# Machine-learning estimates for materials that may not exist (not first-principles results)

barium calcium tungstate [I4/m, no. 87] by ML-r2SCAN+SOC -> valence spin splitting coefficient α 0.0000 eV Å
AcAlMoO6 [P2_12_12_1, no. 19] by ML-r2SCAN+SOC -> valence spin splitting coefficient α 0.1394 eV Å
ordered Ba0.2Sr0.8S [I4/mmm, no. 139] by ML-r2SCAN+SOC -> valence spin splitting coefficient α 0.0000 eV Å
Ag2Br10KLi3Re [I4/mmm, no. 139] by ML-r2SCAN+SOC -> valence spin splitting coefficient α 0.0000 eV Å
AgHfKS2Se [P2_1/m, no. 11] by ML-r2SCAN+SOC -> valence spin splitting coefficient α 0.0000 eV Å
BaCuLaSe2Te [Pnma, no. 62] by ML-r2SCAN+SOC -> valence spin splitting coefficient α 0.0000 eV Å
Na3Y3HfS8 [R-3m] by ML-r2SCAN+SOC -> valence spin splitting coefficient α 0.0000 eV Å
Ca5Na2S8Si4 [P-3m1, no. 164] by ML-r2SCAN+SOC -> valence spin splitting coefficient α 0.0000 eV Å
In(OLi)3 [C2] by ML-r2SCAN+SOC -> valence spin splitting coefficient α 0.0643 eV Å
Ba3SSe2Sn3Te3 [P-1, no. 2] by ML-r2SCAN+SOC -> valence spin splitting coefficient α 0.0000 eV Å
CuRbS3Th [Cmcm, no. 63] by ML-r2SCAN+SOC -> valence spin splitting coefficient α 0.0000 eV Å
AlFSe [Pnnm, no. 58] by ML-r2SCAN+SOC -> valence spin splitting coefficient α 0.0000 eV Å
N2O3Y4 [Pc, no. 7] by ML-r2SCAN+SOC -> valence spin splitting coefficient α 0.0965 eV Å
H5NO2Se3Si6 [P2_1/c, no. 14] by ML-r2SCAN+SOC -> valence spin splitting coefficient α 0.0000 eV Å
RbK2LiI4 [P-1] by ML-r2SCAN+SOC -> valence spin splitting coefficient α 0.0000 eV Å
CaSeSF6 [C2/m] by ML-r2SCAN+SOC -> valence spin splitting coefficient α 0.0000 eV Å
BaCdF7Sc [Cmcm, no. 63] by ML-r2SCAN+SOC -> valence spin splitting coefficient α 0.0000 eV Å
H11IN2O14S [P-1, no. 2] by ML-r2SCAN+SOC -> valence spin splitting coefficient α 0.0000 eV Å
F6H12N11 [P-1, no. 2] by ML-r2SCAN+SOC -> valence spin splitting coefficient α 0.0000 eV Å
YNaW2O8 [P-1] by ML-r2SCAN+SOC -> valence spin splitting coefficient α 0.0000 eV Å
Br6Fr2Zr [Fm-3m, no. 225] by ML-r2SCAN+SOC -> valence spin splitting coefficient α 0.0000 eV Å
NaUVO6 [P21/c] by ML-r2SCAN+SOC -> valence spin splitting coefficient α 0.0000 eV Å
N2S3Sc4 [C2/m, no. 12] by ML-r2SCAN+SOC -> valence spin splitting coefficient α 0.0000 eV Å
K6O8RuTe2Y2 [P3_221, no. 154] by ML-r2SCAN+SOC -> valence spin splitting coefficient α 0.0902 eV Å